# Approximate values from a learned model for materials that may not exist

At the ML-r²SCAN level, InGaAs2 (001) with a Ti2AlC overlayer shows a specific interfacial energy of -0.26 J/m2.